According to ML-r²SCAN, HfRh₆Mg₅ in Cmmm has an optical reflectivity R at 633 nm of 54.6 %. According to ML-r²SCAN, Sc₅Bi₃As₂Ir in Fm-3m has an optical reflectivity R at 633 nm of 44.0 %. According to ML-r²SCAN, Co₄Ga₃ in I4/mmm has an optical reflectivity R at 633 nm of 54.0 %. At the ML-r²SCAN level, PrGa₂NiPd₂ in R3m shows an optical reflectivity R at 633 nm of 56.6 %. At the ML-r²SCAN level, Sc12Co3Ni13Ge5 in Fmm2 shows an optical reflectivity R at 633 nm of 55.9 %. At the ML-r²SCAN level, Mn5AgPt4 in P4/mmm shows an optical reflectivity R at 633 nm of 60.9 %. At the ML-r²SCAN level, TiCo₂Bi₂ in I4/mmm shows an optical reflectivity R at 633 nm of 55.0 %. According to ML-r²SCAN, LaCu3Ge2 in P63/mmc has an optical reflectivity R at 633 nm of 53.2 %. According to ML-r²SCAN, La₆Mn₂N in Fm-3m has an optical reflectivity R at 633 nm of 60.8 %. At the ML-r²SCAN level, Pt₉InCu₂ in P4/mmm shows an optical reflectivity R at 633 nm of 70.6 %. According to ML-r²SCAN, SrHf₂Pd₃ in P4/mmm has an optical reflectivity R at 633 nm of 52.6 %. At the ML-r²SCAN+rVV10 level, La20As4PdAu2S13 in I4mm shows an optical reflectivity R at 633 nm of 26.8 %. At the ML-r²SCAN level, Pr₈AlSi₃Ge₈ in C2/m shows an optical reflectivity R at 633 nm of 52.0 %. According to ML-r²SCAN, Zr₂Pt₂Sn in P4/mbm has an optical reflectivity R at 633 nm of 57.3 %. At the ML-r²SCAN level, Sc₄BiRh₂Se₄S₃ in P3m1 shows an optical reflectivity R at 633 nm of 35.0 %. According to ML-r²SCAN+rVV10, RhAu₃Sb₂ in P2₁/c has an optical reflectivity R at 633 nm of 59.5 %. According to ML-r²SCAN, Pd₅CuZn₄ in P4/mmm has an optical reflectivity R at 633 nm of 62.2 %. According to ML-r²SCAN, Ca3Ru4As4 in I-43m has an optical reflectivity R at 633 nm of 42.5 %. At the ML-r²SCAN+rVV10 level, BaYCuSi in R3m shows an optical reflectivity R at 633 nm of 46.5 %. According to ML-r²SCAN, La2Pt4YSn3 in Pmm2 has an optical reflectivity R at 633 nm of 47.7 %. According to ML-r²SCAN, Ta₃Ti₃Zn₂C₂ in Cmcm has an optical reflectivity R at 633 nm of 52.4 %. At the ML-r²SCAN level, Pd₈Cu₂Se in C2/m shows an optical reflectivity R at 633 nm of 63.2 %. According to ML-r²SCAN, Sc₂NiBi in Amm2 has an optical reflectivity R at 633 nm of 49.5 %. According to ML-r²SCAN, Y₆In₇Co₄Rh₂ in C2/m has an optical reflectivity R at 633 nm of 53.3 %. At the ML-r²SCAN+rVV10 level, Ag₂BeSnTe₄ in I-42m shows an optical reflectivity R at 633 nm of 27.1 %. According to ML-r²SCAN, Lu5Ge in Cmmm has an optical reflectivity R at 633 nm of 55.1 %. According to ML-r²SCAN, VMnNi2 in P4/mmm has an optical reflectivity R at 633 nm of 63.7 %. At the ML-r²SCAN level, KSnZn₄ in P6/mmm shows an optical reflectivity R at 633 nm of 58.6 %. According to ML-r²SCAN, YRuGa₃ in I4mm has an optical reflectivity R at 633 nm of 57.8 %. According to ML-r²SCAN, Ba₃Pd₄Ga₄ in Immm has an optical reflectivity R at 633 nm of 58.2 %. According to ML-r²SCAN, Ba₃RhAs₃ in P6₃/mmc has an optical reflectivity R at 633 nm of 31.9 %. According to ML-r²SCAN, SrLaAg3 in P2 has an optical reflectivity R at 633 nm of 63.8 %.